Surrogate-model predictions

surrogate HSE06 gives the nearest-neighbour configuration of the Sc_Hf substitutional defect and the Re-on-Hf substitution in monoclinic HfO2 (remark: shallow levels aren't counted) an energy of the +1/0 transition above the valence band top of 2.8 eV.